Task: estimate the ML-r2SCAN+rVV10 with HSE06 band edges result for trigonal Mg4Ta2O9(0001) on top of tetragonal AlInAs2(001) [zincblende (100)].
Answer: valence band offset of Mg4Ta2O9 with respect to AlInAs2 -3.23 eV

Q: What does ML-r2SCAN meta-GGA give for ZrScGe2 [#119]?
A: The shear modulus is 63 GPa.

Task: estimate the ML-r2SCAN+rVV10 with HSE06 band edges result for CuZn(110) on LaInO3(001) (orthorhombic perovskite structure).
Answer: n-type Schottky barrier height 1.60 eV

Q: What does ML-r2SCAN+rVV10 with HSE06 band edges give for cubic La2Hf2O7(110) on top of cubic Lu2O3(110)?
A: The valence band offset of La2Hf2O7 with respect to Lu2O3 is -0.33 eV.

Q: What does ML-r2SCAN meta-GGA give for HfTi4Cu [#123]?
A: The shear modulus is 46.6 GPa.

Q: What does ML-r2SCAN meta-GGA give for MoSi2-type Zr2Cu (001)?
A: The r2SCAN E_ad(OH) is -2.05 eV.

Q: What does ML-r2SCAN+rVV10 give for Pd(001) on rutile-structured GeO2(100) (remark: this method failed a lab check)?
A: The ideal work of separation is 0.81 J/m^2.

Q: What does ML-r2SCAN+rVV10 give for rutile IrO2(110) on a fcc Rh(111) substrate (remark: this method failed a lab check)?
A: The ideal work of separation is 2.80 J/m^2.